{"compound": "B6Ba7O18Zr", "space_group": "R-3", "system": "point defect Li_Ba, in the growth that favours it most", "method": "ML-r2SCAN with HSE06 band edges", "remark": "further charges may be stable", "formation energy with Fermi level in mid gap [eV]": 0.29}
{"compound": "HgSe2Te", "space_group": "P21/c", "system": "point defect V_Te, in the growth that favours it most", "method": "ML-r2SCAN with HSE06 band edges", "remark": "further charges may be stable", "formation energy with Fermi level in mid gap [eV]": 0.84}
{"compound": "F7SrTa", "space_group": "P21/m", "system": "point defect F_i, in the growth that favours it most", "method": "ML-r2SCAN with HSE06 band edges", "remark": "further charges may be stable", "formation energy with Fermi level in mid gap [eV]": 0.67}
{"compound": "Ac2KSbTe2", "space_group": "P-3m1", "system": "point defect V_Sb, in the growth that favours it most", "method": "ML-r2SCAN+rVV10 with HSE06 band edges", "remark": "further charges may be stable", "formation energy with Fermi level in mid gap [eV]": 0.40}
{"compound": "Bi2Se2Te", "space_group": "I41md", "system": "point defect Te_Se, in the growth that favours it most", "method": "ML-r2SCAN+rVV10 with HSE06 band edges", "remark": "further charges may be stable", "formation energy with Fermi level in mid gap [eV]": 0.02}
{"compound": "Ag2CdSSe3Si", "space_group": "Cm", "system": "point defect Mn_Si", "method": "an ML model of the study of a defect (r2SCAN+rVV10, against HSE06's band edges)", "remark": "further charges may be stable", "defect's formation energy in mid-gap, under the growth that favours it [eV]": 0.72}
{"compound": "As2Cu16Se23Si7", "space_group": "P1", "system": "point defect Al_Si, in the growth that favours it most", "method": "ML-r2SCAN+rVV10 with HSE06 band edges", "remark": "further charges may be stable", "formation energy with Fermi level in mid gap [eV]": -0.02}
{"compound": "Gd3O24Y13", "space_group": "C2", "system": "point defect V_O, in the growth that favours it most", "method": "ML-r2SCAN with HSE06 band edges", "remark": "further charges may be stable", "formation energy with Fermi level in mid gap [eV]": -0.97}
{"compound": "BaCu2PbS4", "space_group": "I-4", "system": "point defect Pb_Cu, in the growth that favours it most", "method": "ML-r2SCAN with HSE06 band edges", "remark": "further charges may be stable", "formation energy with Fermi level in mid gap [eV]": 0.87}
{"compound": "GeMg2Se4", "space_group": "Pnma", "system": "point defect Li_Mg, in the growth that favours it most", "method": "ML-r2SCAN with HSE06 band edges", "remark": "further charges may be stable", "formation energy with Fermi level in mid gap [eV]": 0.13}
{"compound": "Y3BiTe6", "space_group": "P21/m", "system": "Te vacancy, in the growth that favours it most", "method": "ML-r2SCAN+rVV10 with HSE06 band edges", "remark": "further charges may be stable", "formation energy with Fermi level in mid gap [eV]": 1.54}
{"compound": "β-barium pentafluoroaluminate", "system": "point defect Y_Ba, in the growth that favours it most", "method": "ML-r2SCAN with HSE06 band edges", "remark": "further charges may be stable", "formation energy with Fermi level in mid gap [eV]": -1.20}
{"compound": "O8Sr2Ti3", "space_group": "C2/m", "system": "point defect F_O, in the growth that favours it most", "method": "ML-r2SCAN with HSE06 band edges", "remark": "further charges may be stable", "formation energy with Fermi level in mid gap [eV]": -1.34}
{"compound": "ZrAuIn", "space_group": "F-43m", "system": "Bi on In's site, in the growth that favours it most", "method": "ML-r2SCAN with HSE06 band edges", "remark": "further charges may be stable", "formation energy with Fermi level in mid gap [eV]": 0.20}
{"compound": "monocalcium aluminate", "space_group": "P21/m", "system": "point defect H_i, in the growth that favours it most", "method": "ML-r2SCAN with HSE06 band edges", "remark": "further charges may be stable", "formation energy with Fermi level in mid gap [eV]": 2.01}
{"compound": "TbTaO4", "space_group": "C2/c", "system": "Hf on Ta's site, in the growth that favours it most", "method": "ML-r2SCAN with HSE06 band edges", "remark": "further charges may be stable", "formation energy with Fermi level in mid gap [eV]": -0.48}
{"compound": "CSi2Te", "space_group": "P-421m", "system": "point defect Si_Te, in the growth that favours it most", "method": "ML-r2SCAN with HSE06 band edges", "remark": "further charges may be stable", "formation energy with Fermi level in mid gap [eV]": 2.21}
{"compound": "Bi2Cs4Mg", "space_group": "Pbca", "system": "point defect Mg_Cs, in the growth that favours it most", "method": "ML-r2SCAN with HSE06 band edges", "remark": "further charges may be stable", "formation energy with Fermi level in mid gap [eV]": 0.88}
{"compound": "Ba3HfSe5", "space_group": "P-1", "system": "point defect V_Ba", "method": "an ML model of the study of a defect (r2SCAN, against HSE06's band edges)", "remark": "further charges may be stable", "defect's formation energy in mid-gap, under the growth that favours it [eV]": 0.62}
{"compound": "scandium tantalate", "space_group": "C2/c", "system": "point defect Ta_i, in the growth that favours it most", "method": "ML-r2SCAN with HSE06 band edges", "remark": "further charges may be stable", "formation energy with Fermi level in mid gap [eV]": 0.43}
{"compound": "Cr2O9Y2", "space_group": "P-1", "system": "point defect Al_i", "method": "an ML model of the study of a defect (r2SCAN, against HSE06's band edges, with one trapped carrier's self-interaction removed)", "remark": "further charges may be stable", "defect's formation energy in mid-gap, under the growth that favours it [eV]": 0.56}
{"compound": "Zn4SeS3", "space_group": "P-43m", "system": "Nb on Zn's site, in the growth that favours it most", "method": "ML-r2SCAN with HSE06 band edges", "remark": "further charges may be stable", "formation energy with Fermi level in mid gap [eV]": 2.08}
{"compound": "CdGe2P4Zn", "space_group": "I-4", "system": "point defect Ge_Zn, in the growth that favours it most", "method": "ML-r2SCAN with HSE06 band edges", "remark": "further charges may be stable", "formation energy with Fermi level in mid gap [eV]": 1.12}
{"compound": "Zn3TeS2", "space_group": "Cc", "system": "Li on Zn's site", "method": "an ML model of the study of a defect (r2SCAN, against HSE06's band edges)", "remark": "further charges may be stable", "defect's formation energy in mid-gap, under the growth that favours it [eV]": 0.00}
{"compound": "CuLaPS", "space_group": "P21/c", "system": "point defect V_S, in the growth that favours it most", "method": "ML-r2SCAN with HSE06 band edges", "remark": "further charges may be stable", "formation energy with Fermi level in mid gap [eV]": 1.99}
{"compound": "strontium tungstate", "space_group": "P4/nbm", "system": "point defect Ho_Sr, in the growth that favours it most", "method": "ML-r2SCAN with HSE06 band edges", "remark": "further charges may be stable", "formation energy with Fermi level in mid gap [eV]": -0.70}
{"compound": "Ca2Ta2Br7F7", "space_group": "Cm", "system": "interstitial F, in the growth that favours it most", "method": "ML-r2SCAN with HSE06 band edges", "remark": "further charges may be stable", "formation energy with Fermi level in mid gap [eV]": 0.88}
{"compound": "CuAl2O3(OH)", "space_group": "P21/c", "system": "interstitial Al, in the growth that favours it most", "method": "ML-r2SCAN with HSE06 band edges", "remark": "further charges may be stable", "formation energy with Fermi level in mid gap [eV]": 8.21}
{"compound": "AgAl2CoO4", "space_group": "P-6m2", "system": "point defect V_Ag, in the growth that favours it most", "method": "ML-r2SCAN with HSE06 band edges", "remark": "further charges may be stable", "formation energy with Fermi level in mid gap [eV]": 0.24}
{"compound": "Bi2Te2Se", "space_group": "R-3m", "system": "Te on Bi's site, in the growth that favours it most", "method": "ML-r2SCAN+rVV10 with HSE06 band edges", "remark": "further charges may be stable", "formation energy with Fermi level in mid gap [eV]": 0.51}
{"compound": "MgTi2O5", "space_group": "Cmcm", "system": "Ni on Mg's site, in the growth that favours it most", "method": "ML-r2SCAN with HSE06 band edges", "remark": "further charges may be stable", "formation energy with Fermi level in mid gap [eV]": 0.31}
{"compound": "CoO4Sb", "space_group": "I41/a", "system": "point defect Zn_Sb, in the growth that favours it most", "method": "ML-r2SCAN with HSE06 band edges", "remark": "further charges may be stable", "formation energy with Fermi level in mid gap [eV]": 4.16}